CrO2 [Pa-3], V_Cr^{0}, chromium chemical potential at its upper limit
functional: ML-r2SCAN
energy of formation: 7.92 eV

TaCu2RbTe4 [Ama2], V_Cu^{0}, copper chemical potential at its upper limit
functional: ML-r2SCAN
energy of formation: 0.98 eV

ZrZnP2 [P3m1], V_Zr^{0}, zirconium chemical potential at its upper limit
functional: ML-r2SCAN
energy of formation: 5.33 eV

Be7MgS8 [C2], V_S^{0}, sulfur chemical potential at its upper limit
functional: ML-r2SCAN+rVV10
energy of formation: 4.95 eV

GaCa3Ge3 [Imm2], V_Ge^{0}, germanium chemical potential at its upper limit
functional: ML-r2SCAN
energy of formation: 1.05 eV

SnSr3SeS3 [R3m], V_Se^{0}, selenium chemical potential at its upper limit
functional: ML-r2SCAN
energy of formation: 4.28 eV

TiP [P6_3/mmc], V_Ti^{0}, titanium chemical potential at its upper limit
functional: ML-r2SCAN
energy of formation: 3.47 eV

CsHgAuSe2 [Cmme], neutral Se vacancy, Se-rich
functional: ML-r2SCAN+rVV10
energy of formation: 1.64 eV

Sb2SSe2 [Fmm2], V_S^{0}, sulfur chemical potential at its upper limit
functional: ML-r2SCAN+rVV10
energy of formation: 1.44 eV

Sb2P9 [C2/c], V_P^{0}, phosphorus chemical potential at its upper limit
functional: ML-r2SCAN+rVV10
energy of formation: 1.10 eV

CoFe3 [P4/mmm], V_Fe^{0}, iron chemical potential at its upper limit
functional: ML-r2SCAN
energy of formation: 2.19 eV

PuBa2NaSe [P6_3/mmc], V_Se^{0}, selenium chemical potential at its upper limit
functional: ML-r2SCAN
energy of formation: 4.81 eV